| compound | space group | case | functional | remark | result |
|---|---|---|---|---|---|
| triclinic Sc4Bi3Se | P1, No. 1 | - | ML-r²SCAN | - | r2SCAN plasma frequency 2.53 eV |
| tetragonal BaCoIrP2 | I-4m2, No. 119 | - | ML-GGA-PBEsol | - | bulk modulus B0 106 GPa |
| P42/mnm TiO2(110) on P63/mmc Li3As(10-11) | - | - | ML-r²SCAN+rVV10 with HSE06 band edges | - | VBO (TiO2 relative to Li3As) -2.89 eV |
| MoSeO6 | Cmm2 | - | ML-r²SCAN+U | without LO-TO splitting | ω_max(Γ) 992 cm-1 |
| orthorhombic ordered Sr0.5Ca0.5VFeO6 | Pna21, No. 33 | - | ML-HSE | - | predicted Eg 2.39 eV |
| I4/mmm In(101) on I-42d CdSnAs2(100) | - | - | ML-r²SCAN+rVV10 | this method failed a lab check | interface separation energy 0.91 J/m^2 |
| (100) tetragonal Ba2CoIr2O7 surface | P-421m, No. 113 | - | ML-r²SCAN+U | - | surface energy per unit area 1.01 J/m^2 |
| rhombohedral Mo7Ir6 | R-3m, No. 166 | - | ML-r²SCAN | - | predicted Eg 0.00 eV |
| orthorhombic Na3VOS3 | Pnma, No. 62 | - | ML-r²SCAN | - | effective hole mass 3.3 m_e |
| Pd12ZnAl3 | P4/mmm | - | ML-r²SCAN | - | E_form -0.53 eV atom⁻¹ |
| monoclinic Sr2CaWO6 | P21/c, No. 14 | substitutional lanthanum impurity at the strontium site (La_Sr) | ML-DD-RSH-CAM | further charges may be stable | trap level Et − Ev (+/0) 4.93 eV |
| Hf(0001) (P63/mmc)/CaTe(100) (Fm-3m) stack | - | - | ML-r²SCAN+rVV10 with HSE06 band edges | this method failed a lab check | ΦBn 0.14 eV |
| amorphous Nb95Al5 oxynitride with 33% N | - | - | ML-r²SCAN+rVV10 | a learned potential made the glass | E-modulus 113 GPa |
| orthorhombic AgNb3O8 | Cmcm, No. 63 | substitutional zirconium impurity at the niobium site (Zr_Nb), in the growth that favours it most | ML-r²SCAN with HSE06 band edges | further charges may be stable | defect formation enthalpy with the Fermi energy at midgap 0.13 eV |
| orthorhombic Gd4Ta3O10 | Cmce, No. 64 | one gadolinium and one tantalum atom with their lattice sites swapped, charge: 0 | ML-r²SCAN+U | - | site-exchange energy for two neighboring atoms 4.44 eV |
| orthorhombic LaV2O6(IO3) | Pbcm, No. 57 | substitutional aluminum impurity at the vanadium site (Al_V) | ML-DD-RSH-CAM | further charges may be stable | trap level Et − Ev (+/0) 1.96 eV |